{"formula": "CuSnF4", "sg": "P21/c", "case": "neutral F vacancy, F-rich", "xc": "ML-r²SCAN+U", "E_form [eV]": 3.80}
{"formula": "SrTi2Ga", "sg": "Pnma, #62", "case": "neutral Ga-site vacancy, Ga-rich", "xc": "ML-r2SCAN", "E_form [eV]": 2.80}
{"formula": "BaBe2Sb2", "sg": "I4/mmm, #139", "case": "neutral Be-site vacancy, Be-rich", "xc": "ML-r2SCAN", "E_form [eV]": 0.27}
{"formula": "PaPF", "sg": "R-3m, #166", "case": "neutral P-site vacancy, P-rich", "xc": "ML-r2SCAN", "E_form [eV]": 3.45}
{"formula": "Mo6Fe6C", "sg": "Fd-3m, #227", "case": "neutral Mo-site vacancy, Mo-rich", "xc": "ML-r2SCAN", "E_form [eV]": 2.51}
{"formula": "N2ZnHg2S5", "sg": "Cm, #8", "case": "neutral Hg-site vacancy, Hg-rich", "xc": "ML-r2SCAN", "E_form [eV]": 1.42}
{"formula": "ScLaSe3", "sg": "Pnma, #62", "case": "neutral La-site vacancy, La-rich", "xc": "ML-r²SCAN+rVV10", "E_form [eV]": 7.72}
{"formula": "CuScSnTe3", "sg": "Cmcm, #63", "case": "neutral Sn-site vacancy, Sn-rich", "xc": "ML-r²SCAN+rVV10", "E_form [eV]": 0.29}
{"formula": "KZr3C2S2", "sg": "R-3m, #166", "case": "neutral S-site vacancy, S-rich", "xc": "ML-r2SCAN", "E_form [eV]": 4.29}
{"formula": "Ta6Zn7", "sg": "R-3m", "case": "neutral Zn vacancy, Zn-rich", "xc": "ML-r2SCAN", "E_form [eV]": 2.23}
{"formula": "MgCoV4O8", "sg": "F-43m", "case": "neutral O vacancy, O-rich", "xc": "ML-r2SCAN", "E_form [eV]": 5.69}
{"formula": "K2Zr2Tl4Se2S5", "sg": "P1, #1", "case": "neutral Zr-site vacancy, Zr-rich", "xc": "ML-r²SCAN+rVV10", "E_form [eV]": 6.71}
{"formula": "Ba4Ca4Zn4GaAu3", "sg": "P6_3/m, #176", "case": "neutral Ca-site vacancy, Ca-rich", "xc": "ML-r2SCAN", "E_form [eV]": 1.50}
{"formula": "TiRhBi", "sg": "Cmc2_1, #36", "case": "neutral Ti-site vacancy, Ti-rich", "xc": "ML-r2SCAN", "E_form [eV]": 2.05}
{"formula": "CdNi4O5", "sg": "I4/mmm, #139", "case": "neutral O-site vacancy, O-rich", "xc": "ML-r2SCAN", "E_form [eV]": 3.30}
{"formula": "CdInAsS", "sg": "R3m, #160", "case": "neutral S-site vacancy, S-rich", "xc": "ML-r2SCAN", "E_form [eV]": 3.04}
{"formula": "La2Fe3Co18Ni3Au", "sg": "C222_1, #20", "case": "neutral La-site vacancy, La-rich", "xc": "ML-r²SCAN+rVV10", "E_form [eV]": 3.95}
{"formula": "Hf2TiNb4C5", "sg": "P-1, #2", "case": "neutral C-site vacancy, C-rich", "xc": "ML-r2SCAN", "E_form [eV]": 2.15}
{"formula": "YNb2Ge2", "sg": "I4/mmm, #139", "case": "neutral Y-site vacancy, Y-rich", "xc": "ML-r2SCAN", "E_form [eV]": 4.25}
{"formula": "Cd2Si3Se7S", "sg": "P1, #1", "case": "neutral S-site vacancy, S-rich", "xc": "ML-r2SCAN", "E_form [eV]": 2.49}
{"formula": "Hf3Cu3C", "sg": "Fd-3m", "case": "neutral Cu vacancy, Cu-rich", "xc": "ML-r2SCAN", "E_form [eV]": 1.54}
{"formula": "Ti7TaN8", "sg": "Fm-3m, #225", "case": "neutral Ta-site vacancy, Ta-rich", "xc": "ML-r2SCAN", "E_form [eV]": 0.99}
{"formula": "Zr4AuAlN2", "sg": "P4/m", "case": "neutral N vacancy, N-rich", "xc": "ML-r2SCAN", "E_form [eV]": 4.35}
{"formula": "CuGaTeS", "sg": "I2_12_12_1, #24", "case": "neutral Cu-site vacancy, Cu-rich", "xc": "ML-r2SCAN", "E_form [eV]": 0.14}
{"formula": "TlLaHf2O6", "sg": "Pmn2_1, #31", "case": "neutral O-site vacancy, O-rich", "xc": "ML-r2SCAN", "E_form [eV]": 6.10}
{"formula": "AuSbO2", "sg": "Pmmm, #47", "case": "neutral O-site vacancy, O-rich", "xc": "ML-r2SCAN", "E_form [eV]": 2.54}
{"formula": "Ba3Sr9Os4O24", "sg": "R-3, #148", "case": "neutral Sr-site vacancy, Sr-rich", "xc": "ML-r2SCAN", "E_form [eV]": 5.97}
{"formula": "ZrTa3N6", "sg": "Pmc2_1, #26", "case": "neutral Zr-site vacancy, Zr-rich", "xc": "ML-r2SCAN", "E_form [eV]": 4.81}
{"formula": "RhW", "sg": "Pm-3m, #221", "case": "neutral W-site vacancy, W-rich", "xc": "ML-r2SCAN", "E_form [eV]": 1.97}
{"formula": "Na3Y3TeS8", "sg": "R-3m, #166", "case": "neutral Y-site vacancy, Y-rich", "xc": "ML-r2SCAN", "E_form [eV]": 8.93}
{"formula": "Ba4Sr2Zn3Sb12Au9", "sg": "P-4m2, #115", "case": "neutral Sr-site vacancy, Sr-rich", "xc": "ML-r²SCAN+rVV10", "E_form [eV]": 4.10}
{"formula": "Cr10Si9MgN20", "sg": "I-4, #82", "case": "neutral N-site vacancy, N-rich", "xc": "ML-r2SCAN", "E_form [eV]": 2.44}